Machine-learning estimates, not calculations

[surrogate HSE06] monoclinic O2Zr (space group P2_1/c), gallium-niobium pair (GaO–NbZr): binding energy (positive if they attract) (Ga_O(-2) + Nb_Zr(0) → Ga_O–Nb_Zr(-2)) = 0.87 eV
[ML-estimated HSE06] GaInO4Zn (space group P2/m), silver-zirconium pair (AgIn–ZrIn), an ordered alloy: binding energy (positive if they attract) (between neutral defects) = 2.78 eV